Estimated by a model fitted to DFT

CuS(0001)/ZrN(100) interface
functional: surrogate r2SCAN+rVV10
separation work: 2.22 J/m²

YPd3(111)/Be(0001) interface
functional: surrogate r2SCAN+rVV10
separation work: 3.43 J/m²